compound  symmetry  case  functional  direction-averaged surface stress (tensile positive) [N/m]
SiTaO4  No. 65  (010)-oriented surface  ML-r²SCAN  1.68
LiAuF4  P21/c  (001) surface  ML-r2SCAN+U  -0.22
SrTi(BO3)2  R-3  (10-14) surface  ML-r²SCAN  1.36
Ti5AlSb2  No. 140  (101)-oriented surface  ML-r²SCAN  1.33
AgHfO(PO4)  C2/c  (110) surface  ML-r²SCAN  1.23
RbMgCr7N3  No. 2  (10-1)-oriented surface  ML-r²SCAN  0.30
NaRhO2  No. 166  (10-14)-oriented surface  ML-r²SCAN  1.61
SrO3  P21212  (010) surface  ML-r2SCAN+rVV10  0.47